A fitted model's guesses for possibly hypothetical materials (not first-principles results)

| Formula | Space group | Theory | Remark | Result |
|---|---|---|---|---|
| Zr2Zn2Cu8Sn7 | R-3m | ML-DFT-r2SCAN | - | plasma energy 3.87 eV |
| melt-quenched amorphous ZnO-SnO2-GeO2 (molar ratio 64:23:13) | - | ML-r²SCAN+rVV10 | a learned potential made the glass | modulus of elasticity 100 GPa |
| Ag3GePd6Au | R3m | ML-DFT-r2SCAN | - | bulk modulus B 146 GPa |
| BiGaO3/PbZr0.75Sn0.25O3, pseudomorphic on Ba0.5Sr0.5Hf0.5Sn0.5O3(001) | - | an ML model of a dielectric-dependent hybrid+SOC | this method failed a lab check | CBO (PbZr0.75Sn0.25O3 − BiGaO3) 0.53 eV |
| InGaAs (6.25% In)/InGaAs (18.75% In), pseudomorphic on InP(001) | - | ML-HSE06+SOC | this method failed a lab check | CBO (In0.1875Ga0.8125As − In0.0625Ga0.9375As) -0.06 eV |
| CsKZrH6 | P2 | ML-r²SCAN+rVV10 | without LO-TO splitting | top zone-centre optical mode 1624 cm⁻¹ |
| C18H28Cl4N4O10S2Zn | P-1 | ML-r²SCAN+rVV10 | - | m_h* 11.2 m_0 |
| 1L-GaTe supported on Zn (10-10) | - | ML-r²SCAN+rVV10 with HSE06 band edges | this method failed a lab check | Schottky barrier Φ_n 0.70 eV |